Rough figures, taken from calculations and perturbed at random

With approximate HSE06, we obtain for an interstitial Cu atom directly beside substitutional Mg on the Si site in α-quartz SiO2 (remark: Mg_Si–Cu_i(0) can rearrange into a lower defect; Mg_Si–Cu_i can rearrange into a lower defect; the host may rearrange around Mg_Si(0)) a neutral binding energy of 8.4 eV.
With approximate HSE06, we obtain for a N_S substitution paired with a missing S atom in bulk 2H-WS2 (remark: N_S–v_S(-2) has its parts in two layers) a binding energy (positive if they attract) (N_S(-1) + v_S(-1) → N_S–v_S(-2)) of -0.27 eV.